These calculated values have been blurred a little, so none is exact

| formula | symmetry | system | theory | (0/-1) CTL above the VBM [eV] |
|---|---|---|---|---|
| o-HfO₂ | #29 | scandium substituting for hafnium | approximate HSE06 | 0.85 |